Output of a DFT surrogate for real and hypothetical materials

ordered Ti0.75Zr0.25S2 (R-3m)
functional: ML-r²SCAN+rVV10
ε2^inter(3 eV): 4.4

HP2 (P2)
functional: ML-r2SCAN
wavenumber ν̃ of the most intense IR line: 795 1/cm

titanium platinum silicide TiPt6Si (R-3m)
functional: ML-r2SCAN
DOS at the Fermi level: 0.27 per eV per atom

ThB2N (R-3m)
functional: ML-r2SCAN
maximum plasma energy ħω_p: 4.4 eV